Rough figures, taken from calculations and perturbed at random

When N on O's site next to interstitial H in α-Al2O3 (space group R-3c) is calculated with approximate HSE (remark: N_O–H_i(+4) may not be converged; the host may rearrange around N_O–H_i(+4)), the transition level above valence band (+4/+2) is 0.87 eV. We ran approximate HSE on the Ca-C pair (Ca_Hf–C_O) in monoclinic HfO₂ (space group No. 14) (remark: the host may rearrange around Ca_Hf(0)) and found that its binding energy (positive if they attract) (between neutral defects) is 5.59 eV. When the P-B pair (P_Si–B_C) in zinc blende SiC is calculated with approximate HSE, the binding energy (positive if they attract) (B_C(0) + P_Si(+1) → B_C–P_Si(+1)) is 0.73 eV. When the N-Al pair (N_O–Al_Hf) in ordered Hf₀.₅Zr₀.₅O₂ (space group No. 7) (alloy with ordered site occupancy) is calculated with approximate HSE, the binding energy (positive if they attract) (between neutral defects) is 2.26 eV.